compound & symmetry & case & theory & lattice thermal conductivity κ_L for 100 nm grains [W/m-K] \\
\hline
SrLa2O4 & Cmcm & at 300 K & ML-r2SCAN meta-GGA & 2.45 \\
Ga6Te6S17 & Pba2 & at 300 K & ML-r²SCAN+rVV10 & 1.01 \\
rubidium iodide (RbI) & Pm-3m & at 300 K & ML-r²SCAN+rVV10 & 0.84 \\
HfCoSb & F-43m & at 300 K & ML-r2SCAN meta-GGA & 13.1 \\
Cs4Te5Au2 & C2/c & at 300 K & ML-r²SCAN+rVV10 & 0.330 \\
CaTeO4 & P21/c & at 300 K & ML-r2SCAN meta-GGA & 4.18 \\
MgCd(CO3)2 & R-3 & at 300 K & ML-r²SCAN+U & 4.5 \\
lanthanum gallate (LaGaO3) & Pnma & at 300 K & ML-r2SCAN meta-GGA & 3.48 \\
CaCd(CO3)2 & R-3 & at 300 K & ML-r2SCAN meta-GGA & 3.03 \\
Ca2CdFe2O6 & Cc & at 300 K & ML-r²SCAN+U & 2.21 \\
Na4BeAlZr4O12Cl & I-4 & at 300 K & ML-r2SCAN meta-GGA & 1.86 \\
CaZnSe2 & I-42d & at 300 K & ML-r²SCAN+rVV10 & 1.49 \\
YGaMoO6 & P4_2nm & at 300 K & ML-r²SCAN+U & 2.67 \\
RbNbMoO6 & Ima2 & at 300 K & ML-r2SCAN meta-GGA & 1.43 \\
aluminum thiophosphate (AlPS4) & P1 & at 300 K & ML-r²SCAN+rVV10 & 4.30 \\
Sr2SiS4 & Pnma & at 300 K & ML-r2SCAN meta-GGA & 1.28 \\
MgB12N2 & Imma & at 300 K & ML-r2SCAN meta-GGA & 13.0 \\
AgGeTeO6 & C2/c & at 300 K & ML-r2SCAN meta-GGA & 6.1 \\
CrSnMnO6 & P4_2nm & at 300 K & ML-r²SCAN+U & 10.6 \\
Rb3InS3 & P2_1/c & at 300 K & ML-r²SCAN+rVV10 & 0.415 \\
SrCu2S2 & P-3m1 & at 300 K & ML-r2SCAN meta-GGA & 1.33 \\
Li3MgV2OF13 & I-43m & at 300 K & ML-r2SCAN meta-GGA & 1.33 \\
Ra2CuUO6 & I4/m & at 300 K & ML-r2SCAN meta-GGA & 1.91 \\
Ca2MnAsP & P6_3 & at 300 K & ML-r2SCAN meta-GGA & 2.17 \\